These calculated values have been blurred a little, so none is exact

formula	symmetry	case	functional	remark	result
rutile SnO₂	-	F(O)-N(O) pair	approximate HSE06	F_O–N_O(+5) may not be converged; the host may rearrange around F_O–N_O(+5)	trap depth Ec − Et (5+/+) 2.44 eV
α-Al₂O₃	R-3c	C(Al)-V(O) pair	approximate HSE06	a lower state of C_Al–v_O(+4) may be missing; C_Al–v_O(+4) may not be converged; C_Al–v_O(+3) may not be converged; C_Al–v_O can rearrange into a lower defect	trap depth Ec − Et (4+/3+) 7.78 eV
zincblende ZnS	-	Ag(Zn)-V(Zn) pair	approximate HSE06	Ag_Zn–v_Zn can rearrange into a lower defect	trap depth Ec − Et (2-/3-) 1.88 eV
β-Ga₂O₃	C2/m	Mg(Ga)	approximate HSE06	-	trap depth Ec − Et (0/-) 3.29 eV